Estimates, from a fitted model

Columns: ML-estimated electronic dielectric constant; ML-estimated Young's modulus [GPa]; ML-estimated band gap [eV]
Ca2Cd2Co12O22 (calcium cadmium cobalt oxide) | 7.0, 196, 1.28
Lu0.6Gd1.4CdS4 (lutetium gadolinium cadmium sulfide) | 5.8, 66, 2.47
cobalt fluorosilicate (CoSiF6) | 1.98, 79, 5.12
Mg2Ba2Al12O22 (magnesium barium aluminum oxide) | 2.69, 144, 6.64
CaZn7O12 (calcium zinc oxide) [R-3] | 3.80, 118, 3.38
Zn2CdSe3 (zinc cadmium selenide) | 6.0, 63, 2.25
Na0.9Li0.1P3 (sodium lithium phosphide) | 6.5, 30.4, 2.03
Br2C | 3.61, 12.7, 4.01
La2MnRuO6 (lanthanum manganese ruthenium oxide) | 6.4, 138, 0.62
KLa2NbS6 (potassium lanthanum niobium sulfide) [Pna21] | 6.6, 55, 1.68
Pb1.83Cu0.64Nb1.36O6.39 (lead copper niobium oxide) | 5.7, 111, 2.18
Ba0.63Ca0.37MnO3 (barium calcium manganese oxide) | 5.6, 162, 1.97
Cd0.9991V0.0009Se | 6.1, 41.8, 1.76
Fe0.6Cu0.4Cr2S4 [Fd-3m] | 11.7, 101, 0.71
gallium(II) oxide (GaO) | 3.95, 102, 3.39
Pb1.83Mg0.52Nb1.48O6.39 (lead magnesium niobium oxide) | 5.7, 122, 3.54
AlTlS2 | 6.0, 40.5, 2.74
ZnSe0.92S0.08 | 5.9, 77, 2.65
Nd2Fe2Se5 (neodymium iron selenide) [Cmc21] | 11.1, 77, 0.77
BaMn2Co7BiO15 | 6.4, 158, 0.96
In0.756Ga0.084Te [Fm-3m] | 11.8, 37.8, 0.60
Tl5GaHg6Te10 (thallium gallium mercury telluride) | 13.4, 29.2, 0.79
CdCo2V2O8 (cadmium cobalt vanadium oxide) [I41cd] | 4.54, 109, 1.77
Ca4Sm3Ta3Pt6O28 | 5.3, 187, 2.08
LaFe4N12 (lanthanum iron nitride) | 9.6, 151, 1.42
B2Te3 | 8.6, 37.6, 1.58
ScGePO | 10.3, 111, 1.06
copper diiodide (CuI2) | 6.9, 22.9, 1.48
Sr2LiReO4 (strontium lithium rhenium oxide) | 4.78, 145, 1.05
BaSc2MnS5 (barium scandium manganese sulfide) | 6.7, 88, 1.71
Rb2Ba3Fe2O7 (rubidium barium iron oxide) | 3.64, 71, 2.75
Er2S7Ti2 [Fd-3m] | 10.1, 102, 0.77